Estimates, from a fitted model

ML-estimated thermal conductivity [W/(m K)]
ScIO: 4.0
TeSe0.9I0.1: 0.9
Ti0.96Zr0.04NiAs: 4.5